None of the values below was calculated or measured; each is a machine-learned estimate of what the named method would yield. Some random noise has been added.

In the ML-hybrid DFT (HSE06) description of fluorine substituting for oxygen paired with carbon substituting for oxygen (F_O–C_O) in hexagonal La₂O₃ (P3̄m1, no. 164), the binding energy (positive if they attract) (between neutral defects) is 3.36 eV.
For a nearest-neighbor C_O–V_Ti pair in anatase titania (No. 141), the pairing energy (neutral pair from neutral constituents, > 0 is attractive) expected from ML-hybrid DFT (HSE06) is 5.5 eV.
For the Fe–S complex (Fe<sub>Mg</sub>–S<sub>O</sub>) in rock-salt magnesium oxide, the ML-hybrid DFT (HSE06) binding energy E<sub>b</sub> (neutral defects, positive if bound) is 0.7 eV.
Note that the ML-hybrid DFT (HSE06) pair binding energy (isolated defects minus complex) for neutral pair from neutral constituents for a Na substitutional on Cu neighboring the Al interstitial in cuprite Cu<sub>2</sub>O is 1.3 eV.
Density functional theory with ML-hybrid DFT (HSE06) puts the binding energy (neutral pair relative to its separate neutral parts, positive if bound) for a defect pair in single-layer tungsten diselenide with one Mo atom adsorbed on the sheet next to an added Fe atom on top of the layer at 0.4 eV.
The value we adopt for the ML-hybrid DFT (HSE06) binding energy Eb (positive = bound) for neutral pair from neutral constituents of gallium-site titanium complexed with an interstitial nitrogen atom (Ti_{Ga}–N_{i}) in beta-gallia (C2/m) is 2.66 eV.
Result for Cr on Al's site next to interstitial O in zinc-blende AlAs (F-43m), ML-hybrid DFT (HSE06) level, pairing energy (neutral defects, > 0 is attractive): about 0.67 eV.
The ML-hybrid DFT (HSE06) prediction for the complex binding energy (> 0 is attractive) for neutral defects of S on O's site next to Sr on In's site in bixbyite In2O3 (Ia-3) is about 0.30 eV.
Applied to a Cl–Fe defect pair (Cl$_{\mathrm{i}}$–Fe$_{\mathrm{Sc}}$) in C-type Sc$_{2}$O$_{3}$, ML-hybrid DFT (HSE06) gives the binding energy (positive if they attract) (between neutral defects) as about 1.74 eV.
ML-hybrid DFT (HSE06) pair binding energy (positive if bound) for neutral pair from neutral constituents for As on Al's site next to Cl on O's site in rhombohedral LaAlO3 (R-3c): about -0.11 eV.
Applied to a Ge vacancy paired with a Cr atom occupying a Ge lattice site in rutile GeO2 (#136), ML-hybrid DFT (HSE06) gives the complex binding energy (neutral defects, energy cost of separating the pair) as 2.8 eV.
Question: For a Cr_i-H_O pair in m-hafnium oxide, what is the binding energy Eb (positive if bound) for neutral pair from neutral constituents in ML-hybrid DFT (HSE06)? Answer: 2.89 eV.
For F_i–Pt_i in zinc-blende SiC, ML-hybrid DFT (HSE06) gives the binding energy E_b for neutral pair from neutral constituents (positive = bound) as 3.5 eV.
At the ML-hybrid DFT (HSE06) level, the binding energy for neutral pair from neutral constituents (energy released on pairing) for O on C's site next to interstitial Li in 4H-SiC (P63mc) is 1.2 eV.
The short answer is that the ML-hybrid DFT (HSE06) complex binding energy for neutral defects (positive = bound) for substitutional H on the C site next to substitutional Au on the Si site in zinc-blende carborundum is about 3.27 eV.
The table lists the ML-hybrid DFT (HSE06) binding energy (positive means attraction) for neutral pair from neutral constituents for a vacancy–As defect pair (Va_S–As_S) in 2H-WS₂ as 0.5 eV.
The ML-hybrid DFT (HSE06) prediction for the binding energy of the complex (neutral pair from neutral constituents, positive if bound) of the complex formed by vanadium at an interstitial site and Fe at an interstitial site in zinc blende BAs is 1.0 eV.
The table lists the ML-hybrid DFT (HSE06) binding energy for an added vanadium atom on top of the layer and the Mo adatom on neighbouring sites in single-layer molybdenum disulfide (remark: all defects neutral) as 3.0 eV.
